Estimates, from a fitted model

For each compound: ML-estimated highest phonon frequency [cm⁻¹]; ML-estimated volume per atom V₀ [Å³]; ML-estimated Debye temperature Θ_D [K]; ML-estimated formation enthalpy [eV/atom]; ML-estimated melting point T_m [K]
Ca2FeBO5 (No. 46) is 1200 11.53 530 -2.78 1673
Nb2.7Ge1.3 is 300 16.83 422 -0.46 2404
MgMoF6 is 650 13.55 370 -3.10 1074
GaAs0.43Sb0.57 is 260 25.7 297 -0.29 1102
Fe1.98Co0.02O3 is 640 10.09 582 -1.70 1749
Ni3P2S8 is 640 19.55 256 -0.42 1051
InCl3 (No. 221) is 290 26.9 171 -1.39 704
Na2Ba0.8Ca0.2S2O8 is 1200 13.39 385 -2.27 1109
V2TiS4 (C2/m) is 390 16.18 430 -1.33 1725
Zn0.8Cs0.2Ga2S4 is 400 22.0 305 -1.02 1404
HfO3 is 990 11.40 427 -2.87 1958
O2PrRb is 430 18.94 320 -2.86 1996
WSbTe is 240 23.9 204 -0.06 1480
Ba0.2Sr0.8SnO3 is 760 13.29 519 -2.60 2074
Ca3Al5Ge3H9 is 1400 14.21 445 -0.32 934
PtCuC2 is 1400 11.98 313 0.30 1316
Ba2MgO6S is 960 13.39 439 -2.76 1593
CsCoBr4 is 250 34.4 111 -1.16 651
CeMnO3 is 600 12.09 429 -2.99 2020
GdH1.98F0.02 (No. 225) is 1100 12.49 354 -0.73 1512
NdBi0.95Sn0.05H6 is 1800 12.55 241 -0.19 697
SrCaB2C2S9 is 1300 20.6 285 -0.84 947
LaInB2O6 is 1300 11.72 456 -2.88 1857
TiAlO3 is 730 9.45 740 -3.31 2106
CaIr0.29Pt0.71O3 is 670 11.44 373 -1.83 1662
Nd2Hf2Ir2O11 is 740 12.83 372 -2.73 1952
NaY(WS4)2 is 480 23.1 215 -1.00 1189
Li1.5Sr0.5CdPt2 is 320 18.01 225 -0.55 1265
SrZrI1.2Cl4.8 is 330 32.2 159 -2.14 829
PrCr3(BO3)4 is 1300 9.86 634 -2.74 1854
Rb2GeF1.2H4.8 (No. 225) is 2000 16.89 205 -0.77 605
K3Er2Zn is 160 47.3 125 0.01 681